# ML estimates for real and hypothetical materials (not simulated directly)

compound  theory  remark  ΦBn [eV]
1L-ZrSe3 in contact with Pd (111)  ML-r2SCAN+rVV10 with HSE06 band edges  this method failed a lab check  0.4
1L-PtS2 in contact with PdTe2  ML-r2SCAN+rVV10 with HSE06 band edges  this method failed a lab check  0.7
monolayer BiOBr on Zr(10-10)  ML-r2SCAN+rVV10 with HSE06 band edges  this method failed a lab check  -0.7
1L-MoSi2N4 in contact with ZrN (100)  ML-r2SCAN+rVV10 with HSE06 band edges  this method failed a lab check  -0.1
1L-h-BN in contact with ZrTe2  ML-r2SCAN+rVV10 with HSE06 band edges  this method failed a lab check  3.9
1L-α-In2Se3 (octahedral In down) in contact with NbC (100)  ML-r2SCAN+rVV10 with HSE06 band edges  this method failed a lab check  -0.5
1L-PdSe2 in contact with W (110)  ML-r2SCAN+rVV10 with HSE06 band edges  this method failed a lab check  1.1
1L-PtTe2 in contact with ZrSiSe  ML-r2SCAN+rVV10 with HSE06 band edges  this method failed a lab check  0.9
monolayer PdSe2 on Ir(100)  ML-r2SCAN+rVV10 with HSE06 band edges  this method failed a lab check  1.0
1L-HfS2 in contact with Bi (01-12)  ML-r2SCAN+rVV10 with HSE06 band edges  this method failed a lab check  0.3
monolayer WSi2N4 on Ta2Se  ML-r2SCAN+rVV10 with HSE06 band edges  this method failed a lab check  0.8
1L-SnS2 in contact with ZrTe2  ML-r2SCAN+rVV10 with HSE06 band edges  this method failed a lab check  0.3
1L-WSSe (Se side down) in contact with Cu (111)  ML-r2SCAN+rVV10 with HSE06 band edges  this method failed a lab check  0.8
1L-SnS in contact with Ti (10-11)  ML-r2SCAN+rVV10 with HSE06 band edges  this method failed a lab check  0.9
1L-GaTe in contact with W (111)  ML-r2SCAN+rVV10 with HSE06 band edges  this method failed a lab check  1.1
1L-ZrSe3 in contact with Sn (101)  ML-r2SCAN+rVV10 with HSE06 band edges  this method failed a lab check  0.4
1L-Bi2Te3 in contact with Tl (0001)  ML-r2SCAN+rVV10 with HSE06 band edges  this method failed a lab check  -0.8
monolayer MoTe2 on Pd(100)  ML-r2SCAN+rVV10 with HSE06 band edges  this method failed a lab check  0.9
1L-SnO in contact with Sn (101)  ML-r2SCAN+rVV10 with HSE06 band edges  this method failed a lab check  1.8
1L-SnS2 in contact with Ru (10-10)  ML-r2SCAN+rVV10 with HSE06 band edges  this method failed a lab check  0.8
monolayer PtSe2 on Cd(0001)  ML-r2SCAN+rVV10 with HSE06 band edges  this method failed a lab check  0.6
1L-GaS in contact with Pt (100)  ML-r2SCAN+rVV10 with HSE06 band edges  this method failed a lab check  1.1
1L-WSi2N4 in contact with In (101)  ML-r2SCAN+rVV10 with HSE06 band edges  this method failed a lab check  0.8
1L-MoSSe (Se side down) in contact with Pb (111)  ML-r2SCAN+rVV10 with HSE06 band edges  this method failed a lab check  0.6